Values estimated by a neural network.

Calculations on NaCd2GaTe4 (I-42m) with ML-HSE yield a predicted band gap of 1.83 eV.
With an ML model of the study of adsorption in HSE06 (starting from r²SCAN+rVV10's structures), we obtain for a (0 1 0) slab of LuGa₃H₂₆C₃₇ (Ama2) a CO adsorption energy (HSE06) of -0.06 eV.
Calculations on Dy6BiS7 (Cm) with ML-r²SCAN yield a bulk resistivity at room temperature of 52 uOhm cm.
Calculations on amorphous GeTeSe (atomic ratio Ge:Te:Se = 8:5:87) with ML-r²SCAN with HSE06's shift (remark: a learned potential made the glass; this method failed a lab check) yield a predicted Tauc bandgap E_g of 1.42 eV.
Calculations on Mg and Au on each other's sites in Au₅MgPd (P4/mmm) (charge: 0) with ML-r²SCAN yield a formation energy of a close antisite pair of 0.39 eV.
With ML-r²SCAN, we obtain for La2Pd6Sb (R-3m) a predicted band gap of 0.00 eV.
With ML-r²SCAN, we obtain for the (110) surface of Sr2Ga2As3 (C2/m) (from the bulk band edges) an ionisation energy of 3.20 eV.
With ML-HSE, we obtain for Cl₇STa₃ (Cm) a predicted band gap of 1.64 eV.
Calculations on a (1 0 0) slab of Be₃CrN₄ (Pmn2₁) (from the bulk band edges) with ML-r²SCAN yield an ionisation energy of 5.98 eV.
With ML-r²SCAN, we obtain for an ErGa₂/silicon(110) Schottky contact an energy per unit interface area of 0.71 J/m².
With ML-r²SCAN, we obtain for AlFeMn₄N₂ (P6̄m2) a predicted band gap of 0.00 eV.
Calculations on a (0 0 1) slab of Cu₃Ga₈Pt₂ (Cmmm) with ML-r²SCAN yield a workfunction of 4.45 eV.
Calculations on B₂BaBr₈ (C2/m) with ML-rev-vdW-DF2 yield a predicted band gap of 3.70 eV.
With ML-r²SCAN, we obtain for Ta12C7 (Imma) a mean linear CTE at 300 K of 4.5 ppm/K.
With ML-r²SCAN+rVV10, we obtain for amorphous As19Sb14Ge13Se54 (remark: a learned potential made the glass) a formation energy of -0.12 eV/atom.
Calculations on interstitial Te diffusion in Hg₃MgTe₄ (P4̄3m) (path: the easiest) with ML-HSE06 on a learned potential's paths yield a migration energy of 0.18 eV.